Surrogate-model predictions

Compound  Symmetry  System  Theory  Remark  Result
4H-SiC  P6$_3$mc  silicon-vacancy-assisted migration of silicon-site vanadium, 1- charge state  ML-predicted r²SCAN  -  migration barrier 4.6 eV
GaN  -  yttrium–chlorine complex (Y$_{Ga}$–Cl$_{i}$)  surrogate HSE  -  pair binding energy for n-type limit, E$_F$ = E$_c$ (> 0 is attractive) 0.58 eV
bixbyite In$_2$O$_3$  -  calcium–vacancy complex (Ca$_{In}$–V$_{O}$)  ML-predicted HSE  -  pair binding energy for E$_F$ = E$_v$ + E$_g$/2 (> 0 is attractive) 1.02 eV
hexagonal La$_2$O$_3$  -  beryllium–lutetium complex (Be$_{La}$–Lu$_{La}$)  estimated HSE  shallow levels aren't counted  (1-/3-) charge transition level above the VBM 5.06 eV
zinc-blende SiGe  F$\bar{4}$3m  fluorine–antimony complex (F$_{Si}$–Sb$_{Si}$), ordered alloy phase  ML-HSE  -  pair binding energy for (F$_{Si}$-Sb$_{Si}$)$^{2+}$ formed from F$_{Si}^{1+}$ + Sb$_{Si}^{1+}$ (> 0 is attractive) 0.35 eV
hexagonal BN  -  Sr on B's site next to Zn on B's site  estimated HSE  -  pair binding energy for (Sr$_{B}$-Zn$_{B}$)$^{0}$ formed from Sr$_{B}^{0}$ + Zn$_{B}^{0}$ (> 0 is attractive) 1.81 eV
wurtzite AlN  P63mc  Ti on Al's site next to interstitial C  surrogate HSE  -  pair binding energy for (Ti$_{Al}$-C$_{i}$)$^{2-}$ formed from Ti$_{Al}^{0}$ + C$_{i}^{2-}$ (> 0 is attractive) 1.29 eV
α-Al2O3  R-3c  Li on Al's site next to Y on Al's site  ML-predicted HSE  shallow levels aren't counted  (1+/0) charge transition level above the VBM 0.83 eV